ML-r2SCAN+U predicts that ordered K2.5Na0.5EuSe3O12 [C2/m] has a predicted band gap of 0.86 eV.
ML-r2SCAN predicts that Ca2As2O7 (dicalcium diarsenate) [Imma] has a predicted band gap of 2.07 eV.
ML-r2SCAN+rVV10 predicts that Li4CuNBr2 [Immm] has a predicted band gap of 1.47 eV.
ML-r2SCAN predicts that Ca4FeSn3 [P4/mmm] has a predicted band gap of 0.00 eV.
ML-r2SCAN predicts that Y3Mn4Ge4 [Immm] has a predicted band gap of 0.00 eV.
ML-r2SCAN+rVV10 predicts that Zn2CdGeS4 [Pmn21] has a predicted band gap of 1.94 eV.
ML-r2SCAN+U predicts that NaNpO4 [Cmmm] has a predicted band gap of 1.43 eV.
ML-r2SCAN+rVV10 gives Sc9Pb5N5 [C2/m] a predicted band gap of 0.00 eV.
ML-r2SCAN+rVV10 gives Ni2TeS4 [Pm] a predicted band gap of 0.00 eV.
ML-r2SCAN predicts that Li2BeGeS4 [Pna21] has a predicted band gap of 3.20 eV.
ML-r2SCAN+rVV10 gives CuMgFe2Te4 [I-42m] a predicted band gap of 0.36 eV.
ML-r2SCAN gives Ca2LaIr9 [R-3m] a predicted band gap of 0.00 eV.
ML-r2SCAN+rVV10 predicts that ZnSn7H12C7O7 [P21] has a predicted band gap of 2.25 eV.
ML-r2SCAN gives InSbF6 [C2/m] a predicted band gap of 3.33 eV.
ML-r2SCAN gives VCo9Ge14Pd3Rh4 [Imma] a predicted band gap of 0.00 eV.
ML-r2SCAN+rVV10 predicts that C22H28CdN4O6 [P-1] has a predicted band gap of 3.32 eV.